the AuRu–amorphous Al2O3 interface was studied in ML-r²SCAN (remark: a learned potential made the glass; this method failed a lab check), where its EWF equals 4.83 eV. the Sc3Nb–amorphous ZrO2 interface was studied in ML-r²SCAN (remark: a learned potential made the glass; this method failed a lab check), where its EWF equals 3.59 eV. Within ML-r²SCAN, Ga3Mg on amorphous ZrO2 (remark: a learned potential made the glass; this method failed a lab check) is found to have an EWF of 3.67 eV. Within ML-r²SCAN, the SrIr–amorphous Al2O3 interface (remark: a learned potential made the glass; this method failed a lab check) is found to have an EWF of 3.29 eV.